Estimates for ideal, clean interfaces

orthorhombic Pb$_2$OClF (010) covered by hexagonal titanium (0001) | surrogate r2SCAN+rVV10 (remark: this method failed a lab check: work of separation) | W$_{sep}$ 1.2 J/m2